Y2SiO5 (001) (X2 oxyorthosilicate structure) covered by Rh (111)
functional: ML-r2SCAN+rVV10
remark: this method failed a lab check
ideal work of separation (W_sep): 1.2 J/m²

RhSi (001) (FeSi structure) covered by TiAl (101)
functional: ML-r2SCAN+rVV10
remark: this method failed a lab check
ideal work of separation (W_sep): 3.4 J/m²

Ni(001) on NiGe(210) (MnP structure)
functional: ML-r2SCAN+rVV10
remark: this method failed a lab check
ideal work of separation (W_sep): 3.3 J/m²

Sc(0001) on Y2O3(110) (bixbyite structure)
functional: ML-r2SCAN+rVV10
remark: this method failed a lab check
ideal work of separation (W_sep): 1.7 J/m²

Bi(0001) on CdF2(111) (fluorite structure)
functional: ML-r2SCAN+rVV10
remark: this method failed a lab check
ideal work of separation (W_sep): 0.4 J/m²

C-ended MoC (0001) (tungsten carbide structure) covered by Zr (0001)
functional: ML-r2SCAN+rVV10
remark: this method failed a lab check
ideal work of separation (W_sep): 6.6 J/m²

Y2O3 (110) (bixbyite structure) covered by Mo (110)
functional: ML-r2SCAN+rVV10
remark: this method failed a lab check
ideal work of separation (W_sep): 1.5 J/m²

KCl (001) (rock salt structure) covered by Re (0001)
functional: ML-r2SCAN+rVV10
remark: this method failed a lab check
ideal work of separation (W_sep): 0.4 J/m²

YSi (010) (CrB structure) covered by Y (0001)
functional: ML-r2SCAN+rVV10
remark: this method failed a lab check
ideal work of separation (W_sep): 2.0 J/m²

Ga(010) on WO3(001) (monoclinic tungsten trioxide structure)
functional: ML-r2SCAN+rVV10
remark: this method failed a lab check
ideal work of separation (W_sep): 0.8 J/m²

Ti-ended Ti2SC (0001) (211 MAX structure) covered by Sr (001)
functional: ML-r2SCAN+rVV10
remark: this method failed a lab check
ideal work of separation (W_sep): 1.8 J/m²

SiC (10−10) (4H structure) covered by V (110)
functional: ML-r2SCAN+rVV10
remark: this method failed a lab check
ideal work of separation (W_sep): 4.5 J/m²

Pd2Si (10−11) (Fe2P structure) covered by Cd (0001)
functional: ML-r2SCAN+rVV10
remark: this method failed a lab check
ideal work of separation (W_sep): 1.7 J/m²

HfSi2 (101) (C49 structure) covered by CoAl (110)
functional: ML-r2SCAN+rVV10
remark: this method failed a lab check
ideal work of separation (W_sep): 3.3 J/m²

TiSi-ended Ti5Si3 (10−11) (Mn5Si3 structure) covered by CuPd (110)
functional: ML-r2SCAN+rVV10
remark: this method failed a lab check
ideal work of separation (W_sep): 3.8 J/m²

TiO2-ended SrTiO3 (001) (cubic perovskite structure) covered by Ce (001)
functional: ML-r2SCAN+rVV10
remark: this method failed a lab check
ideal work of separation (W_sep): 2.5 J/m²

Si-ended RuSi (111) (caesium chloride structure) covered by TiN (001)
functional: ML-r2SCAN+rVV10
remark: this method failed a lab check
ideal work of separation (W_sep): 1.9 J/m²

AgMg(110) on Pb-ended PbTiO3(100) (tetragonal perovskite structure)
functional: ML-r2SCAN+rVV10
remark: this method failed a lab check
ideal work of separation (W_sep): 0.7 J/m²

N-ended TaN (10−12) (tungsten carbide structure) covered by Ba (110)
functional: ML-r2SCAN+rVV10
remark: this method failed a lab check
ideal work of separation (W_sep): 2.0 J/m²

LiTaO3 (11−20) (lithium niobate structure) covered by Na (110)
functional: ML-r2SCAN+rVV10
remark: this method failed a lab check
ideal work of separation (W_sep): 0.8 J/m²

BeO (10−10) (wurtzite structure) covered by Be (0001)
functional: ML-r2SCAN+rVV10
remark: this method failed a lab check
ideal work of separation (W_sep): 0.5 J/m²

Ti2N (101) (anti-rutile structure) covered by Au (111)
functional: ML-r2SCAN+rVV10
remark: this method failed a lab check
ideal work of separation (W_sep): 3.1 J/m²

LiF (001) (rock salt structure) covered by Re (0001)
functional: ML-r2SCAN+rVV10
remark: this method failed a lab check
ideal work of separation (W_sep): 0.4 J/m²

C-ended WC (0001) (tungsten carbide structure) covered by Ti (0001)
functional: ML-r2SCAN+rVV10
remark: this method failed a lab check
ideal work of separation (W_sep): 6.6 J/m²

Fe(110) on ZrC(110) (rock salt structure)
functional: ML-r2SCAN+rVV10
remark: this method failed a lab check
ideal work of separation (W_sep): 4.4 J/m²

Cu3Au(111) on RuB2(210) (ruthenium diboride structure)
functional: ML-r2SCAN+rVV10
remark: this method failed a lab check
ideal work of separation (W_sep): 2.9 J/m²

MgSiN2 (100) (β-NaFeO2 structure) covered by Ta (110)
functional: ML-r2SCAN+rVV10
remark: this method failed a lab check
ideal work of separation (W_sep): 2.9 J/m²

C (001) (diamond structure) covered by Rh (111)
functional: ML-r2SCAN+rVV10
remark: this method failed a lab check
ideal work of separation (W_sep): 4.1 J/m²

LiYF4 (112) (scheelite structure) covered by Ir (111)
functional: ML-r2SCAN+rVV10
remark: this method failed a lab check
ideal work of separation (W_sep): 0.5 J/m²

BN (110) (zinc blende structure) covered by Ni (001)
functional: ML-r2SCAN+rVV10
remark: this method failed a lab check
ideal work of separation (W_sep): 2.3 J/m²

C (001) (diamond structure) covered by Pt3Sn (111)
functional: ML-r2SCAN+rVV10
remark: this method failed a lab check
ideal work of separation (W_sep): 3.2 J/m²

NiAl(110) on ZrSiO4(101) (zircon structure)
functional: ML-r2SCAN+rVV10
remark: this method failed a lab check
ideal work of separation (W_sep): 1.3 J/m²